# Approximate values from a learned model for possibly hypothetical materials

When SrAg$_2$MgF$_6$ [P2$_1$/c, No. 14] is calculated with ML-DFT-r2SCAN, the effective mass of holes is 13.9 mₑ.

We ran ML-r2SCAN+rVV10 on Tl$_2$HgCl$_8$ [C2/m, No. 12] and found that its effective mass of holes is 2.58 mₑ.

When Sc$_4$V$_6$In$_2$O$_{21}$ [Imm2, No. 44] is calculated with ML-r2SCAN+U, the effective mass of holes is 10.0 mₑ.

We ran ML-r2SCAN+rVV10 on Cs$_{10}$Sc$_3$InCl$_{20}$ [R$\bar{3}$, No. 148] and found that its effective mass of holes is 16.5 mₑ.

When CaAgF$_5$·7H$_2$O [P$\bar{1}$, No. 2] is calculated with ML-r2SCAN+rVV10, the effective mass of holes is 15.6 mₑ.

When Mg$_3$W$_4$Se$_4$S$_4$Cl$_6$ [P$\bar{3}$, No. 147] is calculated with ML-r2SCAN+rVV10, the effective mass of holes is 1.76 mₑ.

We ran ML-r2SCAN+rVV10 on Ba$_6$Ga$_2$TeO$_{12}$ [C2/m, No. 12] and found that its effective mass of holes is 3.3 mₑ.

When NaNdYAlP$_4$O$_{15}$ [C2/c, No. 15] is calculated with ML-DFT-r2SCAN, the effective mass of holes is 7.5 mₑ.

When ScV(SeO$_4$)$_2$ [C2/m, No. 12] is calculated with ML-r2SCAN+U, the effective mass of holes is 5.4 mₑ.

When C$_{12}$H$_{10}$Br$_2$Te [Pmma, No. 51] is calculated with ML-r2SCAN+rVV10, the effective mass of holes is 2.95 mₑ.

We ran ML-r2SCAN+rVV10 on C$_{18}$H$_{14}$ClBr$_3$O$_2$ [P2$_1$, No. 4] and found that its effective mass of holes is 9.3 mₑ.

We ran ML-DFT-r2SCAN on Cu$_6$Ag$_6$As$_8$P$_3$O$_{21}$F$_{15}$ [P2$_1$/c, No. 14] and found that its effective mass of holes is 12.3 mₑ.

When C7H9ITi4O [P-1] is calculated with ML-r2SCAN+rVV10, the effective mass of holes is 8.1 mₑ.

We ran ML-r2SCAN+rVV10 on KPdAsSe$_4$ [I4/mcm, No. 140] and found that its effective mass of holes is 1.55 mₑ.

We ran ML-r2SCAN+rVV10 on Ba$_2$Sr$_2$BeO$_5$ [C2, No. 5] and found that its effective mass of holes is 2.35 mₑ.

We ran ML-DFT-r2SCAN on YScTe$_2$S$_2$ [P1, No. 1] and found that its effective mass of holes is 0.49 mₑ.

When MgNiF$_4$ [I4$_1$md, No. 109] is calculated with ML-r2SCAN+U, the effective mass of holes is 9.0 mₑ.

We ran ML-r2SCAN+rVV10 on K$_2$Ba$_3$(CO$_3$)$_3$F$_2$ [P6$_3$/mmc, No. 194] and found that its effective mass of holes is 2.69 mₑ.

When Ba2YbSbO6 [R-3] is calculated with ML-DFT-r2SCAN, the effective mass of holes is 3.8 mₑ.

We ran ML-r2SCAN+U on MnLa$_2$MgO$_6$ [R3, No. 146] and found that its effective mass of holes is 3.5 mₑ.

When Zn2SiF8 [C2/m] is calculated with ML-DFT-r2SCAN, the effective mass of holes is 3.7 mₑ.

We ran ML-r2SCAN+rVV10 on InPSe₂S₂ [P1̄] and found that its effective mass of holes is 1.22 mₑ.

When C6H10FeLi2O11 [P-1] is calculated with ML-r2SCAN+rVV10, the effective mass of holes is 26.2 mₑ.

We ran ML-DFT-r2SCAN on Rb$_3$IrF$_7$ [Cm, No. 8] and found that its effective mass of holes is 22.0 mₑ.